Zn2BiAlTe5 [Cmc21] by ML-r²SCAN+rVV10 (remark: without LO-TO splitting) -> ω_max(Γ) 341 1/cm
CsCa32Sn24Au7 [Pmm2] by ML-r²SCAN (remark: without LO-TO splitting) -> ω_max(Γ) 228 1/cm
NaCo4B15 [Fm-3m] by ML-r²SCAN (remark: without LO-TO splitting) -> ω_max(Γ) 1043 1/cm
Sr16BeZn7P16 [P1] by ML-r²SCAN+rVV10 (remark: without LO-TO splitting) -> ω_max(Γ) 413 1/cm
CaBi3Mn4O12 [Pm] by ML-r²SCAN+U (remark: without LO-TO splitting) -> ω_max(Γ) 598 1/cm
Ag3Fe3Al2O3F12 [R32] by ML-r²SCAN (remark: without LO-TO splitting) -> ω_max(Γ) 765 1/cm
Li4ZnBi2TeO9 [C2] by ML-r²SCAN (remark: without LO-TO splitting) -> ω_max(Γ) 669 1/cm
AgMgGaTe3 [P-1] by ML-r²SCAN (remark: without LO-TO splitting) -> ω_max(Γ) 266 1/cm
Ba2LaGaS5 [Cmc21] by ML-r²SCAN+rVV10 (remark: without LO-TO splitting) -> ω_max(Γ) 374 1/cm
ZrCl4 [P2/c] by ML-r²SCAN+rVV10 (remark: without LO-TO splitting) -> ω_max(Γ) 390 1/cm
C5H12N8O8 [I-4] by ML-r²SCAN (remark: without LO-TO splitting) -> ω_max(Γ) 3545 1/cm
MgHg4S5 [I-4m2] by ML-r²SCAN+rVV10 (remark: without LO-TO splitting) -> ω_max(Γ) 351 1/cm
GaGeAsSe [P63mc] by ML-r²SCAN+rVV10 (remark: without LO-TO splitting) -> ω_max(Γ) 319 1/cm
Sr6In2Br3Cl3F12 [I-4m2] by ML-r²SCAN (remark: without LO-TO splitting) -> ω_max(Γ) 449 1/cm
SeWO6 [P1] by ML-r²SCAN+U (remark: without LO-TO splitting) -> ω_max(Γ) 1037 1/cm
Sc3Ti3Ge3C [P21] by ML-r²SCAN (remark: without LO-TO splitting) -> ω_max(Γ) 620 1/cm
Ti4Cd3Tc3Se9O6 [P-1] by ML-r²SCAN (remark: without LO-TO splitting) -> ω_max(Γ) 651 1/cm
Ra2Mn4Cd3AsO12 [P-1] by ML-r²SCAN+U (remark: without LO-TO splitting) -> ω_max(Γ) 706 1/cm
BiAuS2 [P3m1] by ML-r²SCAN+rVV10 (remark: without LO-TO splitting) -> ω_max(Γ) 349 1/cm
RbIn2Cu2Br20 [P-1] by ML-r²SCAN+rVV10 (remark: without LO-TO splitting) -> ω_max(Γ) 270 1/cm
WO(P2O7) [C2/m] by ML-r²SCAN (remark: without LO-TO splitting) -> ω_max(Γ) 1329 1/cm
Cs2Mn3S4 [Fmmm] by ML-r²SCAN+rVV10 (remark: without LO-TO splitting) -> ω_max(Γ) 334 1/cm
Mg3Ti2ZnTe2S6 [Pmma] by ML-r²SCAN+rVV10 (remark: without LO-TO splitting) -> ω_max(Γ) 402 1/cm
C5H8CuO5 [P21/c] by ML-r²SCAN+rVV10 (remark: without LO-TO splitting) -> ω_max(Γ) 3269 1/cm